# ML estimates for materials that may not exist (not first-principles results)

| Formula | Theory | Remark | n-type SBH [eV] |
|---|---|---|---|
| Cu(100)/MgTe(11-20) interface | ML-r2SCAN+rVV10 with HSE06 band edges | this method failed a lab check | 1.30 |
| RuAl(100)/Ca4Al6O13(100) interface | ML-r2SCAN+rVV10 with HSE06 band edges | this method failed a lab check | 1.63 |
| CoAl(110)/NaCl(100) interface | ML-r2SCAN+rVV10 with HSE06 band edges | this method failed a lab check | 2.70 |
| P-31c Ti3O(10-11) on Pna21 ZnSiN2(010) | ML-r2SCAN+rVV10 with HSE06 band edges | this method failed a lab check | 1.86 |
| Ta(100)/HfTiO4(101) [P-1] [baddeleyite (-101)] interface | ML-r2SCAN+rVV10 with HSE06 band edges | this method failed a lab check | 0.68 |
| Fm-3m ScS(100) on R-3m Sr2NBr(0001) | ML-r2SCAN+rVV10 with HSE06 band edges | this method failed a lab check | 0.48 |
| ZrRu(100)/Mg2SiO4(100) interface | ML-r2SCAN+rVV10 with HSE06 band edges | this method failed a lab check | 2.08 |
| Ccce AuSn4(010) on I-4 ZnGa2Se4(100) | ML-r2SCAN+rVV10 with HSE06 band edges | this method failed a lab check | 0.99 |
| P4/mbm Mo3B2(100) on F-43m ZnTe(110) | ML-r2SCAN+rVV10 with HSE06 band edges | this method failed a lab check | 0.99 |
| YPd3(100)/SiC2N4(111) interface | ML-r2SCAN+rVV10 with HSE06 band edges | this method failed a lab check | 2.48 |
| I4/mmm In(101) on Pnma GdScO3(110) | ML-r2SCAN+rVV10 with HSE06 band edges | this method failed a lab check; 4f levels left out | 2.63 |
| Pnma ZrGe(110) on Pnna BiTaO4(010) | ML-r2SCAN+rVV10 with HSE06 band edges | this method failed a lab check | 1.13 |
| Fm-3m Pb(100) on I41/a SrZnF4(001) | ML-r2SCAN+rVV10 with HSE06 band edges | this method failed a lab check | 1.31 |
| Pm-3m LiTl(110) on F-43m GaAs(110) | ML-r2SCAN+rVV10 with HSE06 band edges | this method failed a lab check | 0.74 |
| LaCd(100)/BeTe(110) interface | ML-r2SCAN+rVV10 with HSE06 band edges | this method failed a lab check | 0.97 |
| Cr(111)/YF3(111) interface | ML-r2SCAN+rVV10 with HSE06 band edges | this method failed a lab check | 3.03 |
| TaO2(110)/LaOF(001) interface | ML-r2SCAN+rVV10 with HSE06 band edges | this method failed a lab check | 2.55 |
| Fm-3m TaN(100) on I-43m Li3NbO4(100) | ML-r2SCAN+rVV10 with HSE06 band edges | this method failed a lab check | 0.69 |
| MoN(10-11)/ZnF2(100) interface | ML-r2SCAN+rVV10 with HSE06 band edges | this method failed a lab check | 1.06 |
| Pm-3m AuZn(110) on F-43m AlSb(110) | ML-r2SCAN+rVV10 with HSE06 band edges | this method failed a lab check | 0.98 |
| I4/mcm Mo5Si3(110) on P-3m1 HfS2(0001) | ML-r2SCAN+rVV10 with HSE06 band edges | this method failed a lab check | 0.23 |
| TmIn3(100)/BaSiF6(11-20) interface | ML-r2SCAN+rVV10 with HSE06 band edges | this method failed a lab check; 4f levels left out | 2.68 |
| Cr3C2(001)/LiBr(100) interface | ML-r2SCAN+rVV10 with HSE06 band edges | this method failed a lab check | 2.06 |
| Pt2Ge(10-10)/Sb2Te2Se(0001) interface | ML-r2SCAN+rVV10 with HSE06 band edges | this method failed a lab check | -0.10 |
| HfIr3(100)/Sr2PdO3(001) interface | ML-r2SCAN+rVV10 with HSE06 band edges | this method failed a lab check | 0.48 |
| P213 CoSi(100) on I4/mmm SnF4(001) | ML-r2SCAN+rVV10 with HSE06 band edges | this method failed a lab check | 0.09 |
| Fm-3m ThSe(100) on Fm-3m RbCl(100) | ML-r2SCAN+rVV10 with HSE06 band edges | this method failed a lab check | 0.54 |
| LiZn(100)/rhombohedral CuAlO2(01-12) interface | ML-r2SCAN+rVV10 with HSE06 band edges | this method failed a lab check | 1.10 |
| C2/c Pd5B2(11-1) on I41/amd BaCu2O2(112) | ML-r2SCAN+rVV10 with HSE06 band edges | this method failed a lab check | 1.29 |
| TiN(100)/CaWO4(001) interface | ML-r2SCAN+rVV10 with HSE06 band edges | this method failed a lab check | 0.47 |
| Mo2N(001)/Ba2MgWO6(110) interface | ML-r2SCAN+rVV10 with HSE06 band edges | this method failed a lab check | 0.43 |
| CuAl2(101)/YNiSb(110) interface | ML-r2SCAN+rVV10 with HSE06 band edges | this method failed a lab check | 0.08 |